Estimates, from a fitted model

Columns: ML-estimated electron affinity E_A [eV]; ML-estimated enthalpy of formation [eV/atom]; ML-estimated band-gap energy [eV]; ML-estimated θ_D [K]
Mg2SbN3: 3.1 -0.56 2.8 530
Zn₀.₉Sn₁.₁N₂: 4.7 -0.13 1.3 440
Zn₀.₅Sn₁.₅N₂: 4.2 -0.02 1.3 410
BaAg₀.₁Cu₁.₉GeSe₄: 3.7 -0.84 1.9 230
GeH₅CI₃Sb₂: 4.0 -0.08 1.3 140
BaMgZn2S4: 3.1 -1.54 3.6 310
Cd₀.₉₅Co₀.₀₅Br₂: 4.3 -1.04 4.1 150
Mn₀.₉₅Co₀.₀₅O: 1.8 -1.97 3.7 500
Mn0.92Zn0.08Ga2Se4: 4.5 -0.79 2.5 240
EuH5SnN2Cl3: 3.3 -1.02 2.7 220
Ca2MgP2 [Ibam]: 2.1 -1.20 2.1 410
Zn₃GaSb₃ [#14]: 4.1 -0.15 0.65 250
Rb₂Cu₃Cl₈: 4.7 -1.26 2.1 170
OH₆NSnBr₃: 3.1 -0.69 3.1 180
MgBi₆Te₁₀: 4.6 -0.27 0.29 160
LiIn(SiSe₃)₂: 4.1 -0.74 2.4 220
Cs₂NaIrC₆N₆ [#225]: 1.2 -0.25 6.2 200
Zn₀.₉₅Sn₁.₀₅N₂: 4.8 -0.15 1.3 450
Kr₀.₇₅Rh₀.₂₅: 2.4 -0.27 5.8 110
CF₆NSnCl₃: 4.2 -1.33 4.4 160
N₂Sn₀.₃Zn₁.₇ [#186]: 3.9 -0.08 1.7 480